Machine-learning estimates, not calculations

Compound; Space group; Case; Theory; Result
3C-carborundum; F4̄3m; nearest-neighbor Cᵢ–Ge(Si) pair; surrogate HSE06; binding energy of the complex (isolated defects minus complex) for (Ge(Si)–Cᵢ)[+1] from Ge(Si)[0] + Cᵢ[+1] -0.16 eV
monoclinic hafnium(IV) oxide; -; nearest-neighbor Hᵢ–Na(Hf) pair; ML-predicted HSE06; binding energy of the complex (isolated defects minus complex) for neutral pair from neutral constituents 5.43 eV
magnesium monoxide; Fm3̄m; nearest-neighbor Sn(Mg)–F(O) pair; estimated HSE06; binding energy of the complex (isolated defects minus complex) for neutral pair from neutral constituents 1.25 eV